{"formula": "Bi2Au2Ca", "sg": "P2_1/m, #11", "xc": "ML-r²SCAN+rVV10", "bulk modulus B [GPa]": 64}
{"formula": "CoSn2(101) (I4/mcm)/SnO2(110) (P4_2/mnm) interface", "xc": "ML-r²SCAN+rVV10 with HSE06 band edges", "remark": "this method failed a lab check", "electron injection barrier [eV]": -0.23}
{"formula": "Ca7SnNb8F48", "sg": "Cm", "xc": "ML-HSE", "predicted band gap [eV]": 1.70}
{"formula": "MnZn23Cd8Te32", "sg": "P-42m, #111", "case": "(001) facet, from the bulk band edges", "xc": "ML-HSE", "ionisation energy [eV]": 5.42}